ML estimates for materials that may not exist:

According to ML-HSE06 + spin-orbit coupling, the Zn$_{0.5625}$Mg$_{0.4375}$Se$_{0.0625}$Te$_{0.9375}$/Hg$_{0.375}$Cd$_{0.625}$Se$_{0.5625}$Te$_{0.4375}$ interface, coherently strained to (110)-oriented CdTe (remark: this method failed a lab check) has a conduction band offset ΔE$_{c}$ (positive if lower in the first layer) of -1.35 eV.

At the ML-HSE06 + spin-orbit coupling level, the Al$_{0.0625}$Ga$_{0.9375}$N/In$_{0.3125}$Al$_{0.625}$Ga$_{0.0625}$N interface, coherently strained to (0001)-oriented GaN (remark: this method failed a lab check) shows a conduction band offset ΔE$_{c}$ (positive if lower in the first layer) of -0.32 eV.

According to ML-HSE06 + spin-orbit coupling, In0.5625Al0.25Ga0.1875As/Al0.1875Ga0.8125As0.75Sb0.25 on InAs(001) (remark: this method failed a lab check) has a conduction band offset ΔE$_{c}$ (positive if lower in the first layer) of 0.15 eV.

At the ML-HSE06 + spin-orbit coupling level, Hg0.3125Mg0.6875S0.5625Te0.4375/In0.9375Al0.0625As on GaSb(001) (remark: this method failed a lab check) shows a conduction band offset ΔE$_{c}$ (positive if lower in the first layer) of -0.66 eV.

At the ML-HSE06 + spin-orbit coupling level, the MgS$_{0.9375}$Se$_{0.0625}$/GaP$_{0.25}$Sb$_{0.75}$ interface, coherently strained to (110)-oriented Zn$_{0.3125}$Cd$_{0.6875}$Se (remark: this method failed a lab check) shows a conduction band offset ΔE$_{c}$ (positive if lower in the first layer) of -0.28 eV.

According to ML-HSE06 + spin-orbit coupling, ZnTe/MgTe on CdTe(001) (remark: this method failed a lab check) has a conduction band offset ΔE$_{c}$ (positive if lower in the first layer) of 0.60 eV.

At the ML-HSE06 + spin-orbit coupling level, the Zn$_{0.5}$Cd$_{0.5}$S/Si$_{0.125}$Ge$_{0.875}$ interface, coherently strained to (110)-oriented GaAs$_{0.8125}$Sb$_{0.1875}$ (remark: this method failed a lab check) shows a conduction band offset ΔE$_{c}$ (positive if lower in the first layer) of 0.15 eV.

According to ML-HSE06 + spin-orbit coupling, CdS0.75Te0.25/In0.25Ga0.75Sb on Al0.375Ga0.625Sb(001) (remark: this method failed a lab check) has a conduction band offset ΔE$_{c}$ (positive if lower in the first layer) of 0.36 eV.

At the ML-HSE06 + spin-orbit coupling level, In0.125Al0.875N/In0.25Al0.375Ga0.375N on GaN(10−10) (remark: this method failed a lab check) shows a conduction band offset ΔE$_{c}$ (positive if lower in the first layer) of -0.77 eV.

At the ML-HSE06 + spin-orbit coupling level, the Si$_{0.8125}$Ge$_{0.1875}$/GaAs$_{0.75}$Sb$_{0.25}$ interface, coherently strained to (001)-oriented Si$_{0.5}$Ge$_{0.5}$ (remark: this method failed a lab check) shows a conduction band offset ΔE$_{c}$ (positive if lower in the first layer) of 0.47 eV.

According to ML-HSE06 + spin-orbit coupling, In0.875Ga0.125As0.1875P0.8125/In0.5Al0.0625Ga0.4375As on In0.048Ga0.952As(110) (remark: this method failed a lab check) has a conduction band offset ΔE$_{c}$ (positive if lower in the first layer) of -0.09 eV.

At the ML-HSE06 + spin-orbit coupling level, In0.6875Al0.125Ga0.1875As0.1875P0.8125/Al0.1875Ga0.8125As on InP(001) (remark: this method failed a lab check) shows a conduction band offset ΔE$_{c}$ (positive if lower in the first layer) of -0.05 eV.

According to ML-HSE06 + spin-orbit coupling, the Hg$_{0.625}$Zn$_{0.375}$S$_{0.8125}$Te$_{0.1875}$/Si$_{0.03125}$Ge$_{0.96875}$ interface, coherently strained to (001)-oriented GaAs (remark: this method failed a lab check) has a conduction band offset ΔE$_{c}$ (positive if lower in the first layer) of 0.80 eV.

At the ML-HSE06 + spin-orbit coupling level, the In$_{0.3125}$Ga$_{0.6875}$As/ZnSe interface, coherently strained to (001)-oriented InP (remark: this method failed a lab check) shows a conduction band offset ΔE$_{c}$ (positive if lower in the first layer) of 0.55 eV.

According to ML-HSE06 + spin-orbit coupling, Si0.625Ge0.375/In0.3125Ga0.6875As on GaAs(110) (remark: this method failed a lab check) has a conduction band offset ΔE$_{c}$ (positive if lower in the first layer) of -0.02 eV.

At the ML-HSE06 + spin-orbit coupling level, the GaAs$_{0.0625}$Sb$_{0.9375}$/InAs$_{0.375}$P$_{0.625}$ interface, coherently strained to (001)-oriented GaSb (remark: this method failed a lab check) shows a conduction band offset ΔE$_{c}$ (positive if lower in the first layer) of -0.49 eV.

According to ML-HSE06 + spin-orbit coupling, the InAs$_{0.625}$Sb$_{0.375}$/In$_{0.3125}$Al$_{0.6875}$As$_{0.3125}$Sb$_{0.6875}$ interface, coherently strained to (001)-oriented InP (remark: this method failed a lab check) has a conduction band offset ΔE$_{c}$ (positive if lower in the first layer) of 0.95 eV.

At the ML-HSE06 + spin-orbit coupling level, In0.25Ga0.75As0.6875Sb0.3125/Al0.375Ga0.625Sb on InP(001) (remark: this method failed a lab check) shows a conduction band offset ΔE$_{c}$ (positive if lower in the first layer) of 0.68 eV.

At the ML-HSE06 + spin-orbit coupling level, the In$_{0.1875}$Al$_{0.0625}$Ga$_{0.75}$As/In$_{0.625}$Al$_{0.125}$Ga$_{0.25}$P interface, coherently strained to (001)-oriented GaAs (remark: this method failed a lab check) shows a conduction band offset ΔE$_{c}$ (positive if lower in the first layer) of 0.27 eV.

According to ML-HSE06 + spin-orbit coupling, the In$_{0.3125}$Ga$_{0.6875}$As$_{0.75}$Sb$_{0.25}$/AlAs interface, coherently strained to (001)-oriented InP (remark: this method failed a lab check) has a conduction band offset ΔE$_{c}$ (positive if lower in the first layer) of 0.46 eV.

According to ML-HSE06 + spin-orbit coupling, the In$_{0.5625}$Ga$_{0.4375}$As/In$_{0.9375}$Ga$_{0.0625}$P interface, coherently strained to (110)-oriented InP (remark: this method failed a lab check) has a conduction band offset ΔE$_{c}$ (positive if lower in the first layer) of 0.29 eV.

According to ML-HSE06 + spin-orbit coupling, the Cd$_{0.4375}$Mg$_{0.5625}$S$_{0.25}$Se$_{0.75}$/In$_{0.1875}$Ga$_{0.8125}$As$_{0.75}$P$_{0.25}$ interface, coherently strained to (001)-oriented In$_{0.875}$Al$_{0.125}$P (remark: this method failed a lab check) has a conduction band offset ΔE$_{c}$ (positive if lower in the first layer) of -0.22 eV.

According to ML-HSE06 + spin-orbit coupling, the In$_{0.0625}$Ga$_{0.9375}$As/GaAs interface, coherently strained to (110)-oriented GaAs (remark: this method failed a lab check) has a conduction band offset ΔE$_{c}$ (positive if lower in the first layer) of 0.07 eV.

According to ML-HSE06 + spin-orbit coupling, the Si$_{0.96875}$Sn$_{0.03125}$/Hg$_{0.5}$Zn$_{0.5}$S$_{0.9375}$Se$_{0.0625}$ interface, coherently strained to (001)-oriented Ge (remark: this method failed a lab check) has a conduction band offset ΔE$_{c}$ (positive if lower in the first layer) of -0.14 eV.